Estimates for ideal, clean interfaces

Task: estimate the ML-r²SCAN+rVV10 result for a TiIr<sub>3</sub>(110)/TlInS<sub>2</sub>(10-12) stack (remark: this method failed a lab check: work of separation).
Answer: work of separation 2.55 J/m^2

Task: estimate the ML-r²SCAN+rVV10 result for a GdGaO<sub>3</sub>(110)/B<sub>6</sub>O(0001) stack.
Answer: work of separation 3.03 J/m^2

Task: estimate the ML-r²SCAN+rVV10 result for a K<sub>2</sub>Se<sub>3</sub>(010)/triclinic HfZrO<sub>4</sub>(001) [baddeleyite (001)] stack.
Answer: work of separation 0.67 J/m^2

Task: estimate the ML-r²SCAN+rVV10 result for an A15 W(110)/LiPb(11-20) stack.
Answer: work of separation 2.4 J/m^2

Task: estimate the ML-r²SCAN+rVV10 result for a HfB<sub>2</sub>(0001)/CoAl(110) stack.
Answer: work of separation 4.7 J/m^2

Q: What does ML-r²SCAN+rVV10 give for a Pd<sub>2</sub>Si(0001)/CaO<sub>2</sub>H<sub>2</sub>(0001) stack (remark: this method failed a lab check: work of separation)?
A: The work of separation is 0.57 J/m^2.

Q: What does ML-r²SCAN+rVV10 give for Pm-3m TmAu(100) on P63/mmc Co(0001)?
A: The work of separation is 3.46 J/m^2.

Q: What does ML-r²SCAN+rVV10 give for an Au(100)/Pd<sub>5</sub>B<sub>2</sub>(100) stack?
A: The work of separation is 2.65 J/m^2.

Task: estimate the ML-r²SCAN+rVV10 result for a CaGeN<sub>2</sub>(110)/CaCl<sub>2</sub>(010) stack.
Answer: work of separation 0.5 J/m^2

Q: What does ML-r²SCAN+rVV10 give for a CuAu(001)/LaRu<sub>2</sub>(100) stack?
A: The work of separation is 3.29 J/m^2.

Task: estimate the ML-r²SCAN+rVV10 result for a Cu(100)/YPt<sub>3</sub>(100) stack.
Answer: work of separation 3.93 J/m^2

Task: estimate the ML-r²SCAN+rVV10 result for a Ru(10-11)/NiTe<sub>2</sub>(0001) stack.
Answer: work of separation 2.45 J/m^2

Q: What does ML-r²SCAN+rVV10 give for P6/mmm AlB2(10-11) on P42/mnm GeO2(100) (remark: this method failed a lab check: work of separation)?
A: The work of separation is 1.42 J/m^2.

Task: estimate the ML-r²SCAN+rVV10 result for Ibam SiS2(100) on Pnma InSbS3(001).
Answer: work of separation 0.15 J/m^2

Task: estimate the ML-r²SCAN+rVV10 result for an YSi(111)/Pt(111) stack.
Answer: work of separation 4.1 J/m^2

Task: estimate the ML-r²SCAN+rVV10 result for a MoSe<sub>2</sub>(0001)/ScAl<sub>3</sub>C<sub>3</sub>(0001) stack.
Answer: work of separation 1.23 J/m^2

Task: estimate the ML-r²SCAN+rVV10 result for an Y<sub>2</sub>C(10-14)/TiIr<sub>3</sub>(110) stack.
Answer: work of separation 4.44 J/m^2

Task: estimate the ML-r²SCAN+rVV10 result for an YSi(111)/MnPt(001) stack.
Answer: work of separation 3.02 J/m^2

Task: estimate the ML-r²SCAN+rVV10 result for a LaRh(010)/hexagonal ZnS(10-10) [4H polytype] stack (remark: this method failed a lab check: work of separation).
Answer: work of separation 1.42 J/m^2

Task: estimate the ML-r²SCAN+rVV10 result for the La(001)/spinel-type MgAl<sub>2</sub>O<sub>4</sub>(001) interface (remark: this method failed a lab check: a work of adhesion's change between two substrates).
Answer: work of separation 0.72 J/m^2

Q: What does ML-r²SCAN+rVV10 give for a Sr<sub>2</sub>B<sub>2</sub>O<sub>5</sub>(001)/PbTe(110) stack?
A: The work of separation is 0.45 J/m^2.

Task: estimate the ML-r²SCAN+rVV10 result for a Mo(110)/KZnF<sub>3</sub>(110) stack (remark: this method failed a lab check: work of separation).
Answer: work of separation 1.3 J/m^2

Q: What does ML-r²SCAN+rVV10 give for F-43m AlSb(100) on P4/nmm SnO(001)?
A: The work of separation is 0.38 J/m^2.

Task: estimate the ML-r²SCAN+rVV10 result for a LiZnP(110)/Pb<sub>2</sub>ZrTiO<sub>6</sub>(110) [perovskite (100)] stack.
Answer: work of separation 1.01 J/m^2

Task: estimate the ML-r²SCAN+rVV10 result for Pmmn Ag3Sn(021) on Pmmn RuB2(100).
Answer: work of separation 2.48 J/m^2

Task: estimate the ML-r²SCAN+rVV10 result for the Ir(111)/rock salt-type ScN(001) interface (remark: this method failed its lab check).
Answer: work of separation 2.17 J/m^2

Q: What does ML-r²SCAN+rVV10 give for a PaN(100)/SrMg<sub>2</sub>N<sub>2</sub>(10-11) stack (remark: this method failed a lab check: work of separation)?
A: The work of separation is 1.7 J/m^2.

Task: estimate the ML-r²SCAN+rVV10 result for a ScPd<sub>3</sub>(100)/InGaSb<sub>2</sub>(001) [zincblende (100)] stack (remark: this method failed a lab check: work of separation).
Answer: work of separation 2.31 J/m^2

Q: What does ML-r²SCAN+rVV10 give for a SrPd<sub>2</sub>(100)/Ba<sub>2</sub>ZrS<sub>4</sub>(001) stack (remark: this method failed a lab check: work of separation)?
A: The work of separation is 1.16 J/m^2.

Q: What does ML-r²SCAN+rVV10 give for a SrAs(10-10)/CsBr(110) stack?
A: The work of separation is 0.5 J/m^2.

Q: What does ML-r²SCAN+rVV10 give for a Ru<sub>2</sub>Si(001)/Ba<sub>3</sub>Nb<sub>2</sub>O<sub>8</sub>(0001) stack (remark: this method failed a lab check: work of separation)?
A: The work of separation is 0.74 J/m^2.

Task: estimate the ML-r²SCAN+rVV10 result for a ScTe(10-11)/YMg(100) stack.
Answer: work of separation 1.66 J/m^2